# Values estimated by a neural network (not calculations)

According to ML-r²SCAN, a (10-11)-oriented surface of intermetallic MoCr7 (P-6m2) has a surface energy σ of 2.69 J m-2.

At the ML-HSE06, on the structure from r2SCAN+rVV10 level, NaAgThBr6 (sodium silver thorium bromide) (P4_2nm) shows a high-frequency dielectric constant (HSE06) of 3.39.

At the ML-r2SCAN with HSE06 band edges level, Ta on Nb's site in CuNbS3 (Pnma) (in the growth that favours it most) (remark: further charges may be stable) shows a formation energy (EF = Eg/2) of 0.05 eV.

According to ML-HSE06, Pb13H16O4S (P2_1) has an estimated VBM–CBM gap of 2.08 eV.

According to ML-r²SCAN, Na2ScIO6 (P1) has an electron band mass of 0.80 m0.

According to ML-r²SCAN, Cs2HgGe (Cmcm) (temperature: 300) has a lattice contribution to the thermal conductivity at 300 K (directional average, single isotope per element, r2SCAN + BTE) of 0.42 W/m·K.

At the ML-r²SCAN level, a (20-1)-oriented surface of intermetallic Ta15Zn5Mo3W6 (C2/m) shows a surface energy σ of 2.66 J m-2.

According to ML-r2SCAN+rVV10 with HSE06 band edges, the rock salt-type MgO(001)–Pd(001) interface has an electron injection barrier of 3.97 eV.